Estimates for ideal, clean interfaces

{"formula": "HfIr3 (100) with a Zr3O (10-11) overlayer", "xc": "ML-estimated r²SCAN+rVV10", "work of separation [J/m²]": 5.56}
{"formula": "TiC (100) with an α-W (111) overlayer", "xc": "ML-estimated r²SCAN+rVV10", "work of separation [J/m²]": 3.38}
{"formula": "Pm-3m YAg(100) on I4/mmm Gd2BiO2(103)", "xc": "ML-estimated r²SCAN+rVV10", "work of separation [J/m²]": 2.43}
{"formula": "CdUO4 (010) with a SmRh (100) overlayer", "xc": "ML-estimated r²SCAN+rVV10", "remark": "this method failed a lab check: work of separation", "work of separation [J/m²]": 3}
{"formula": "Rb2S (111) with a tetragonal MoO2 (100) overlayer", "xc": "ML-estimated r²SCAN+rVV10", "remark": "this method failed a lab check: work of separation", "work of separation [J/m²]": 0.5}
{"formula": "Ag3Sn (100) with a PtAl (111) overlayer", "xc": "ML-estimated r²SCAN+rVV10", "work of separation [J/m²]": 2.39}
{"formula": "Fm-3m Cu(111) on R-3m Bi2Te2S(0001)", "xc": "ML-estimated r²SCAN+rVV10", "remark": "this method failed a lab check: work of separation", "work of separation [J/m²]": 0.9}
{"formula": "Co2MnGa (100) with a TaC (100) overlayer", "xc": "ML-estimated r²SCAN+rVV10", "work of separation [J/m²]": 3.34}
{"formula": "RuAs2 (010) with a TiAl (110) overlayer", "xc": "ML-estimated r²SCAN+rVV10", "remark": "this method failed a lab check: work of separation", "work of separation [J/m²]": 2.57}
{"formula": "I4mm Pb2ZrTiO6(110) [perovskite (100)] on I41/amd BaCu2O2(001)", "xc": "ML-estimated r²SCAN+rVV10", "work of separation [J/m²]": 2.4}
{"formula": "Ga4GeO8 (201) with a CaTi2O4 (001) overlayer", "xc": "ML-estimated r²SCAN+rVV10", "remark": "this method failed a lab check: work of separation", "work of separation [J/m²]": 2.7}
{"formula": "CaF2 (110) with a LuRh2 (110) overlayer", "xc": "ML-estimated r²SCAN+rVV10", "remark": "this method failed a lab check: work of separation", "work of separation [J/m²]": 1.08}
{"formula": "SrMg2As2 (10-11) with a BaI2 (101) overlayer", "xc": "ML-estimated r²SCAN+rVV10", "work of separation [J/m²]": 0.37}
{"formula": "Ba2Nb5O9 (001) with a Fe3O4 (100) overlayer", "xc": "ML-estimated r²SCAN+rVV10", "work of separation [J/m²]": 2.04}
{"formula": "BAs (110) with a SrCaSi (001) overlayer", "xc": "ML-estimated r²SCAN+rVV10", "work of separation [J/m²]": 1.06}
{"formula": "Ru7B3 (0001) with a SiTe2 (10-10) overlayer", "xc": "ML-estimated r²SCAN+rVV10", "work of separation [J/m²]": 3.76}
{"formula": "TiC (100) with a TaB2 (10-11) overlayer", "xc": "ML-estimated r²SCAN+rVV10", "work of separation [J/m²]": 2.43}
{"formula": "Pb2ZrTiO6 (110) [perovskite (100)] with an YSe (100) overlayer", "xc": "ML-estimated r²SCAN+rVV10", "remark": "this method failed a lab check: work of separation", "work of separation [J/m²]": 2.14}
{"formula": "Sr2NI (11-20) with a PtSn2 (111) overlayer", "xc": "ML-estimated r²SCAN+rVV10", "remark": "this method failed a lab check: work of separation", "work of separation [J/m²]": 0.86}
{"formula": "TcP3 (100) with a VNi3 (112) overlayer", "xc": "ML-estimated r²SCAN+rVV10", "remark": "this method failed a lab check: work of separation", "work of separation [J/m²]": 3.58}
{"formula": "K2O (111) with a CaO2 (001) overlayer", "xc": "ML-estimated r²SCAN+rVV10", "work of separation [J/m²]": 0.44}
{"formula": "I4122 CdAs2(110) on C2/c Nb2O5(100)", "xc": "ML-estimated r²SCAN+rVV10", "work of separation [J/m²]": 0.74}
{"formula": "hexagonal MoTe2 (0001) with an YB4 (100) overlayer", "xc": "ML-estimated r²SCAN+rVV10", "remark": "this method failed a lab check: work of separation", "work of separation [J/m²]": 0.62}
{"formula": "ScNiBi (110) with a TiGe2 (010) overlayer", "xc": "ML-estimated r²SCAN+rVV10", "remark": "this method failed a lab check: work of separation", "work of separation [J/m²]": 2.03}
{"formula": "BaZrO3 (100) with a CoSi (100) overlayer", "xc": "ML-estimated r²SCAN+rVV10", "remark": "this method failed a lab check: work of separation", "work of separation [J/m²]": 1.97}
{"formula": "P63/mmc Tb(0001) on P63/mmc NiSb(10-11)", "xc": "ML-estimated r²SCAN+rVV10", "work of separation [J/m²]": 3.37}
{"formula": "BiCuS2 (001) with a Mg (10-10) overlayer", "xc": "ML-estimated r²SCAN+rVV10", "remark": "this method failed a lab check: work of separation", "work of separation [J/m²]": 1.37}
{"formula": "PbSb2O6 (11-20) with a Cu (111) overlayer", "xc": "ML-estimated r²SCAN+rVV10", "remark": "this method failed a lab check: work of separation", "work of separation [J/m²]": 1.42}
{"formula": "CoSn2 (101) with a TbAs (100) overlayer", "xc": "ML-estimated r²SCAN+rVV10", "work of separation [J/m²]": 0.98}
{"formula": "CaZnF4 (112) with a CeO2 (111) overlayer", "xc": "ML-estimated r²SCAN+rVV10", "work of separation [J/m²]": 1.4}
{"formula": "P42/n Hf3Ge(110) on Ibam Ti6Ge5(010)", "xc": "ML-estimated r²SCAN+rVV10", "work of separation [J/m²]": 3.98}
{"formula": "InGaSb2 (100) [zincblende (110)] with a RuO2 (100) overlayer", "xc": "ML-estimated r²SCAN+rVV10", "remark": "this method failed a lab check: work of separation", "work of separation [J/m²]": 1.31}